Estimates for ideal, clean interfaces

Crystal & Theory & Remark & Work of separation W$_{sep}$ [J/m^2] \\
\hline
chalcopyrite-type CuPN$_{2}$ (101) deposited on tetragonal Ca$_{4}$As$_{2}$O (001) & ML-predicted r²SCAN+rVV10 & - & 2.24 \\
tetragonal Ta$_{2}$B (001) deposited on tetragonal YSi$_{2}$ (001) & ML-predicted r²SCAN+rVV10 & - & 4.65 \\
Pnma MoGe2(100) on I4/mmm Y2BiO2(001) & ML-predicted r²SCAN+rVV10 & - & 2.51 \\
rutile IrO$_{2}$ (101) deposited on orthorhombic PtSi (100) & ML-predicted r²SCAN+rVV10 & - & 2.9 \\
cubic YB$_{12}$ (110) deposited on rhombohedral IrF$_{3}$ (01$\bar{1}$2) & ML-predicted r²SCAN+rVV10 & this method failed a lab check: work of separation & 2.47 \\
R-3c NdAlO3(01-12) on Fd-3m La2Sn2O7(100) & ML-predicted r²SCAN+rVV10 & - & 3.17 \\
orthorhombic MoP$_{2}$ (010) deposited on cubic PmPo (100) & ML-predicted r²SCAN+rVV10 & - & 1.38 \\
hcp Tl (0001) deposited on rock-salt MgO (100) & ML-predicted r²SCAN+rVV10 & this method failed a lab check: work of separation & 0.45 \\
orthorhombic Ca$_{2}$Ge (001) deposited on cubic InSb (111)A & ML-predicted r²SCAN+rVV10 & - & 1.32 \\
I-42d CuAlTe2(110) on Pbcn CaB2O4(001) & ML-predicted r²SCAN+rVV10 & - & 0.39 \\
tetragonal Ti$_{2}$N (110) deposited on hexagonal CdS (10$\bar{1}$0) & ML-predicted r²SCAN+rVV10 & this method failed a lab check: work of separation & 3.03 \\
monoclinic AlNbO$_{4}$ (001) deposited on tetragonal GeO$_{2}$ (110) & ML-predicted r²SCAN+rVV10 & - & 1.07 \\
orthorhombic NiSi (001) deposited on cubic PdCu$_{3}$ (100) & ML-predicted r²SCAN+rVV10 & - & 3.28 \\
cubic NdB$_{6}$ (111) deposited on orthorhombic OsP$_{2}$ (010) & ML-predicted r²SCAN+rVV10 & this method failed a lab check: work of separation & 2.04 \\
trigonal MgBr$_{2}$ (0001) deposited on orthorhombic KCuO$_{2}$ (010) & ML-predicted r²SCAN+rVV10 & - & 0.14 \\
tetragonal Ba$_{3}$TiS$_{5}$ (001) deposited on hexagonal SrCuAs (10$\bar{1}$0) & ML-predicted r²SCAN+rVV10 & - & 0.89 \\
triclinic In$_{4}$Sn$_{3}$O$_{12}$ (001) deposited on cubic Li$_{3}$Sb (111) & ML-predicted r²SCAN+rVV10 & - & 1.86 \\
hexagonal Co (10$\bar{1}$0) deposited on tetragonal NbPd$_{3}$ (112) & ML-predicted r²SCAN+rVV10 & - & 4.08 \\
bcc Nb (110) deposited on tetragonal K$_{2}$MgH$_{4}$ (001) & ML-predicted r²SCAN+rVV10 & this method failed a lab check: work of separation & 0.55 \\
Pm-3m Ca3SnO(100) on Fd-3m ZnAl2S4(100) & ML-predicted r²SCAN+rVV10 & - & 1.24 \\
Pm-3m NbRh3(110) on P-4m2 AlGaAs2(001) [zincblende (100)] & ML-predicted r²SCAN+rVV10 & this method failed a lab check: work of separation & 3.16 \\
cubic CuI (110) deposited on cubic FeSi (100) & ML-predicted r²SCAN+rVV10 & - & 1.17 \\
Pnnm CuSe2(010) on R-3m Sb(0001) & ML-predicted r²SCAN+rVV10 & - & 0.41 \\
cubic MgPd (110) deposited on hexagonal Hf$_{5}$Al$_{3}$N (10$\bar{1}$0) & ML-predicted r²SCAN+rVV10 & - & 3.21 \\